Estimated by a model fitted to DFT

monoclinic HfO2 (space group #14), C_i-Ba_Hf; ML-estimated HSE06; binding energy (positive if they attract) (Ba_Hf(-2) + C_i(+2) → Ba_Hf–C_i(0)) 1.95 eV